Properties predicted by machine learning (not first-principles results)

* Bi2AlO4Cl (P4/mmm, #123): ML-DFT (r2SCAN) bulk modulus 92 GPa
* Sb (I4/mmm, #139), isolated Ir solute atom: ML-DFT (r2SCAN) heat of solution from its element 0.26 eV
* junction between Al0.125Ga0.875As0.75Sb0.25 and Hg0.625Cd0.375Se0.25Te0.75 on In0.5625Ga0.4375As(001): ML-HSE06 with spin–orbit coupling (remark: this method failed a lab check) electron barrier from the first layer into the second -0.54 eV
* cobalt platinum boride Co7Pt2B (Cmcm, #63): ML-DFT (r2SCAN) shear modulus 76 GPa